Estimates, from a fitted model

compound | ML-estimated band gap energy [eV]
Cs2AgBi0.24Sb0.76Br6 | 2.14
Cu3Ba2CsS5 (#12) | 0.81
Rb3CeAs2O8 | 3.43
Ag3NbS3.9Se0.1 | 2.37
Ba3Se4 | 1.75
CuAl0.89Ga0.11O2 | 3.34
W2TmRbO8 | 4.21
Cu2CsBO3F2 | 2.94
Cs3As0.8Sb1.2Br9 | 2.37
Bi0.46Sb1.54Se2.91S0.09 | 0.98
MgGa2Si0.85Ge0.15S6 | 3.59
AlRbSe2 | 3.53
Pr3ZrS3F7 | 2.94
Mg6Nb3Si3N13 | 3.36
Pt0.98Pd0.02O | 0.96
YNiO2 | 1.48
Li0.47Zn0.8Ge1.2Ga0.53N3 (#186) | 3.19
Cs2Mg6S7 | 4.28
CsDyZnGe0.15Se2.85 | 2.25
Li2.8Cr0.2As (#225) | 1.09
SrAg2GeSe4 | 1.38
Zr5I23.94O0.06 (#217) | 1.88
ErTi2KO6 | 3.29
Sr2Ni0.5Zn0.5TeO6 | 3.81
Zn0.99Cd0.01Te | 2.26
SiInTe | 1.23
ScErO3 | 5.87
Hf4YBaN7 | 2.29
Pr4PBrO8 | 4.90
Na4ZrSe4 | 2.57
KIn(IO3)4 | 4.17
Ag0.9Cs0.1NbO3 | 2.82